Estimated by a model fitted to DFT

According to estimated r2SCAN+rVV10, C2/m NbTe2(20-1) on R-3m RbLaO2(0001) (remark: this method failed a lab check: work of separation) has a work per unit area to separate the interface into two free surfaces of 0.38 J m⁻².